Within ML-r²SCAN, F12H7V [R-3, #148] is found to have an effective mass of holes of 21.1 m0.

ClF2La [Cmcm, #63] was studied in ML-r²SCAN, where its effective mass of holes equals 2.20 m0.

Within ML-r²SCAN, Ba2ScN2H [Pnma] is found to have an effective mass of holes of 2.78 m0.

Ba2AuBi2 [P21/c] was studied in ML-r²SCAN+rVV10, where its effective mass of holes equals 0.55 m0.

BiZr2NbO8 [P-1] was studied in ML-r²SCAN+rVV10, where its effective mass of holes equals 1.84 m0.

BeNiAl4O8 [P63mc] was studied in ML-r²SCAN+U+rVV10, where its effective mass of holes equals 6.4 m0.

Within ML-r²SCAN+rVV10, B11H21N2O5P [P21, #4] is found to have an effective mass of holes of 17.3 m0.

Within ML-r²SCAN+rVV10, HfW3Cl10 [R-3] is found to have an effective mass of holes of 10.4 m0.

Cr4Cs3Fe4MgO14 [I222, #23] was studied in ML-r²SCAN+U, where its effective mass of holes equals 13.1 m0.

BCoO6W [Pbcn, #60] was studied in ML-r²SCAN+U, where its effective mass of holes equals 3.5 m0.

Ba2Co5W3F26 (barium cobalt tungsten fluoride) [P1, #1] was studied in ML-r²SCAN+U+rVV10, where its effective mass of holes equals 30.2 m0.

Within ML-r²SCAN, F7Pb2Sb [Immm, #71] is found to have an effective mass of holes of 3.03 m0.

Within ML-r²SCAN, ZrMoS5 (zirconium molybdenum sulfide) [C2/c, #15] is found to have an effective mass of holes of 1.14 m0.

Mg3ZnCdSe5 (magnesium zinc cadmium selenide) [I-4m2, #119] was studied in ML-HSE06 with spin-orbit coupling where it matters, averaged at 300 K, over all directions, where its HSE06 mean hole effective mass m_h* equals 1.03 m0.

Within ML-r²SCAN, O8Te3Zn2 [C2/c, #15] is found to have an effective mass of holes of 4.5 m0.

Within ML-r²SCAN, AlCd15PTe31Zn16 [Cm, #8] is found to have an effective mass of holes of 0.61 m0.

C6Ca3Cs6Nb4O42Y10 [P1, #1] was studied in ML-r²SCAN, where its effective mass of holes equals 14.3 m0.

Within ML-r²SCAN+rVV10, Mg3HgTe8 [R-3] is found to have an effective mass of holes of 0.59 m0.

Within ML-r²SCAN+U, KCo2O4 (potassium cobalt oxide) [P2/m, #10] is found to have an effective mass of holes of 2.71 m0.

Na2LiPaS4 (sodium lithium protactinium sulfide) [P2/m, #10] was studied in ML-r²SCAN+rVV10, where its effective mass of holes equals 1.64 m0.

BiCu2GaO7Sr2 [Ima2, #46] was studied in ML-r²SCAN, where its effective mass of holes equals 0.81 m0.

Within ML-HSE06 with spin-orbit coupling where it matters, averaged at 300 K, over all directions, ordered ZnTe0.875Se0.125 [F-43m, #216] is found to have a HSE06 mean hole effective mass m_h* of 0.46 m0.

Within ML-r²SCAN, Sr5FeO8 (strontium iron oxide) [F-43m, #216] is found to have an effective mass of holes of 5.0 m0.

RbCeMnTe3 (rubidium cerium manganese telluride) [Cmcm, #63] was studied in ML-r²SCAN+rVV10, where its effective mass of holes equals 13.6 m0.

Within ML-r²SCAN, Li2UO4 (lithium uranate) [Pccn, #56] is found to have an effective mass of holes of 2.78 m0.

Within ML-r²SCAN, Ba2Ca6O13Ra2Y2 [Fmmm, #69] is found to have an effective mass of holes of 1.73 m0.

C-type lutetium pyrosilicate was studied in ML-r²SCAN, where its effective mass of holes equals 3.3 m0.

Within ML-r²SCAN, Sr4MnRuO8 (strontium manganese ruthenium oxide) [Cmmm, #65] is found to have an effective mass of holes of 1.38 m0.

Within ML-r²SCAN+U, SrMnF4 (strontium manganese fluoride) [I4/mcm, #140] is found to have an effective mass of holes of 16.9 m0.

CdFe4V2O12 [Cmce] was studied in ML-r²SCAN+U, where its effective mass of holes equals 4.1 m0.

CuPSe2 [C2/c, #15] was studied in ML-r²SCAN+rVV10, where its effective mass of holes equals 1.01 m0.

C7H16N2Se9 [P21212, #18] was studied in ML-r²SCAN+rVV10, where its effective mass of holes equals 3.18 m0.